Surrogate-model predictions

{"formula": "diamond cubic Si", "sg": "Fd-3m", "case": "1NN complex of an extra Na atom between lattice sites with S occupying one Si site", "xc": "ML-HSE06", "remark": "shallow levels aren't counted", "E(+2/+1) − E_VBM [eV]": 0.09}